Surrogate-model predictions

compound	theory	remark	interfacial work of separation [J m⁻²]
NiSb(10-10)/Cu2GeTe3(121) junction	surrogate r2SCAN+rVV10	-	0.76
W5Si3(101)/Al2TiO5(010) junction	surrogate r2SCAN+rVV10	this method failed a lab check: work of separation	1.45
Cmcm FeAl6(100) on F-43m YNiSb(110)	surrogate r2SCAN+rVV10	this method failed a lab check: work of separation	2.25
Pnma NiSi(111) on I4/mcm KN3(001)	surrogate r2SCAN+rVV10	this method failed a lab check: work of separation	0.68
NbIr3(110)/Cu2ZnSnSe4(100) junction	surrogate r2SCAN+rVV10	this method failed a lab check: work of separation	2.87
P63/mmc Ti3AlC2(0001) on Pm-3m ScRh3(111)	surrogate r2SCAN+rVV10	-	4.67
LiZn(100)/V(110) junction	surrogate r2SCAN+rVV10	-	2.77
Ru2Si(001)/GaGeTe(0001) junction	surrogate r2SCAN+rVV10	this method failed a lab check: work of separation	0.81
Ti(10-11)/Pd(111) junction	surrogate r2SCAN+rVV10	-	5.6
NiAl(110)/MnAl(001) junction	surrogate r2SCAN+rVV10	-	3.44
Ir3Si(110)/Ta3N5(001) junction	surrogate r2SCAN+rVV10	this method failed a lab check: work of separation	3.08
P63mc CdSe(0001)B on R-3m Bi2Te2S(0001)	surrogate r2SCAN+rVV10	-	0.41
ThRh3(111)/CaSe(100) junction	surrogate r2SCAN+rVV10	this method failed a lab check: work of separation	1.26
rhombohedral Ga2O3(01-12)/GdAlO3(100) junction	surrogate r2SCAN+rVV10	-	1.72
Pmc21 AlGaN2(010) [wurtzite (10-10)] on C2/c GdNbO4(110)	surrogate r2SCAN+rVV10	-	1.48
I4/mcm Co2B(101) on Pnnm PtGe2(101)	surrogate r2SCAN+rVV10	-	2.92
Pm-3m MgPd(110) on R3m NiS(11-20)	surrogate r2SCAN+rVV10	-	1.84
IrO2(100)/Sr3GaN3(10-11) junction	surrogate r2SCAN+rVV10	this method failed a lab check: work of separation	1.63
RhTe(10-10)/AuZn(111) junction	surrogate r2SCAN+rVV10	-	1.5
ZrTe3(001)/FeNi3(110) junction	surrogate r2SCAN+rVV10	-	1.76
Cu(001) deposited on Li2SiO3(100)	surrogate r2SCAN+rVV10	this method failed a lab check: a work of adhesion's change between two substrates	0.52
MoP2(010)/NbPd3(101) junction	surrogate r2SCAN+rVV10	-	3.8
MoB(001)/wurtzite CuI(11-20) junction	surrogate r2SCAN+rVV10	this method failed a lab check: work of separation	1.14
Zr3O(0001)/NiSb(10-10) junction	surrogate r2SCAN+rVV10	-	2.96